Estimates, from a fitted model

# ML-estimated ε_∞; ML-estimated enthalpy of formation [eV/atom]
Na0.5K0.5F is 1.8 -3.0
Cs2As2Be2Si3P4 is 7.2 -0.49
PdBr4 (Pbca) is 7.0 -0.27
Cd0.0168Zn0.8232Be0.04Mg0.12Se is 5.7 -0.9
ScHfO3 is 4.8 -3.7
Eu2Mg4FeH14 is 4.8 -0.43
Sr2Pd(BrO)2 is 4.6 -2.2
BaAg2SiS4 is 5.5 -1.1
Sr2Mg2Fe12O22 is 4.8 -2.0
Lu2V4CdO14 is 4.1 -2.7
BaScBiO4 is 4.7 -2.7
Au2GeN4Si is 8.0 -0.01
Co0.15Zn0.85F2 is 2.2 -2.6
Zr0.94Y0.06O1.971 is 4.8 -3.8
Cs2HoGaNiO5 is 3.4 -2.3
Mg0.86Zn0.14SiN2 is 4.0 -1.4
CoAs0.3Sb2.7 is 27 -0.17
Ba5Hf2CoO10Cl is 3.8 -3.1
CoInTe2 is 15 -0.28
TbGaO3 is 3.9 -3.1
Cs6Al2Br3F27 is 2.1 -2.3
Y2Se2.7S0.3 is 7.0 -2.2
HfS1.37Se0.63 is 7.5 -1.7
Al4Ga3Sb7 is 12 -0.25
orthorhombic MgF4 (Pnma, #62) is 2.1 -2.3
CeZr3TeN3Cl4 is 5.8 -2.1
Ca4Zr3GeO12 is 4.0 -3.4
In0.5P0.95Ga0.38Al0.12As0.05 is 9 -0.45
KCdBr3 is 3.4 -1.5
Bi0.24Y0.76VO4 is 4.4 -2.9
Ge0.6KS4Si0.4Tb is 4.8 -1.5
SBr4 is 5.0 -0.13